These calculated values have been blurred a little, so none is exact

* HfO2 [Pca21], Sc on Hf's site next to Si on Hf's site: approximate HSE06 (remark: the host may rearrange around Sc_Hf–Si_Hf(+1)) binding energy of the +1 complex 0.02 eV